1. FeEuO₃ (No. 62), at 300 kelvin: ML-r²SCAN+U isotopically pure lattice thermal conductivity 5.7 W/(m K)
2. ordered Cs₀.₅Rb₀.₅Se (No. 189): ML-r²SCAN and r²SCAN+rVV10 electronic permittivity 3.38
3. MoHfCuS₄ (No. 74): ML-DFT-r2SCAN estimated band gap 0.05 eV
4. LaAlₓIn₁₋ₓO₃ (x = 0.5)/La₀.₅Y₀.₅Al₀.₅Lu₀.₅O₃ heterojunction, (001) orientation, at the in-plane lattice constant of LaAl₀.₅In₀.₅O₃: an ML model of a dielectric-dependent hybrid with spin–orbit coupling (remark: this method failed a lab check) hole barrier from the first layer into the second -0.22 eV
5. Cu alloyed with Re (T = 500 K): ML-DFT-r2SCAN free energy of segregation to grain boundaries -0.26 eV
6. AlₓGa₁₋ₓP (x = 0.5625)/InₓAl₁₋ₓAs (x = 0.4375) heterojunction, (110) orientation, at the in-plane lattice constant of AlP: ML-HSE06 with spin–orbit coupling (remark: this method failed a lab check) electron barrier from the first layer into the second -0.27 eV
7. Hf₀.₆₆Al₀.₂₇Zr₀.₀₇O₀.₉₁₃N₀.₆₃₅ glass: ML-r²SCAN+rVV10 (remark: a learned potential made the glass) Young's modulus 165 GPa
8. Sn₂Ir₂Ba (No. 14), neutral Ba vacancy, Ba-rich: ML-DFT-r2SCAN formation energy 3.81 eV
9. Sc₆CSb₃ (No. 14): ML-DFT-r2SCAN estimated band gap 0.00 eV
10. Al₀.₆₈Si₀.₂₂P₀.₁O₀.₈₅₅N₀.₅₇ glass: ML-DFT-r2SCAN (remark: a learned potential made the glass) static dielectric constant 8.5
11. SrIr5Zn7 (Imm2): ML-DFT-r2SCAN bulk modulus 153 GPa
12. BiPu₄Te₄ (No. 12): ML-r²SCAN+rVV10 formation energy -1.31 eV/atom
13. Ta₆Te₆PdPt (No. 40), (010)-oriented surface: ML-DFT-r2SCAN surface energy 0.13 J/m2
14. Zn₂OSe (No. 122): ML-DFT-r2SCAN mean electron effective mass 0.144 m_e
15. Ag2HfIrO5 (P-43m): ML-DFT-r2SCAN shear modulus 36.7 GPa
16. interface between V₃Pd and N-terminated diamond(100): ML-DFT-r2SCAN interface energy 1.98 J/m²
17. LuGaF6 (R-3), (01-12) surface: an ML model of the study of adsorption in HSE06+D4 (starting from r²SCAN's structures) adsorption energy of OH by HSE06+D4 1.77 eV
18. Fe₁₀Ga₄Te₂Se (No. 47): ML-DFT-r2SCAN formation energy -0.04 eV/atom
19. I41md NbP(101) on Pnma CaSc2O4(100), fit 3: ML-r²SCAN+rVV10 with HSE06 band edges (remark: this method failed a lab check) electron barrier 2.12 eV
20. Ti₃SiCN (No. 164): ML-DFT-r2SCAN formation energy -1.23 eV/atom
21. BeGa₂SiP₄ (No. 82), Mg atom occupying a Ga lattice site, at the chemical potential limit most favorable to the defect: ML-r²SCAN with HSE06 band edges (remark: further charges may be stable) formation energy with Fermi level in mid gap 0.62 eV
22. Be₃₂Co₄Ru₁₁Hf (No. 216): ML-DFT-r2SCAN formation energy -0.36 eV/atom
23. TiWGa2 (I4/mmm), (114) surface: ML-DFT-r2SCAN surface energy 1.79 J/m2
24. HgNa₂I₄ (No. 121): ML-r²SCAN+rVV10 hole mass 1.58 m_e
25. P4₂/mnm CoF₂(100) on top of R3̄m RbLaO₂(101̄4): ML-r²SCAN+rVV10 with HSE06 band edges valence offset (film less substrate) -1.66 eV
26. InAu₂Ag₂ (No. 15), (113̄)-oriented surface: ML-DFT-r2SCAN work function 4.60 eV
27. Pm3̄n Nb₃Te(110) on I4̄2m Cu₂HgSiTe₄(110), fit 2: ML-r²SCAN+rVV10 (remark: this method failed a lab check) work of separation 3.05 J/m²
28. Ga₈H₁₆Au₂N₈Zn (No. 12): ML-r²SCAN+rVV10 hole mass 1.33 m_e
29. 37.9In₂O₃-37.2WO₃-13.8ZnO-11SnO₂ glass (mol%): ML-r²SCAN+rVV10 (remark: a learned potential made the glass) Young's modulus 85 GPa
30. RbLiN₂O₆ (No. 4), neutral N vacancy, N-rich: ML-DFT-r2SCAN formation energy 2.29 eV
31. Ti6SnSb2 (P-62m): ML-DFT-r2SCAN shear modulus 46.9 GPa
32. W₁₆RuFe₇Mn₂₁Ta₃ (No. 64): ML-DFT-r2SCAN bulk modulus 191 GPa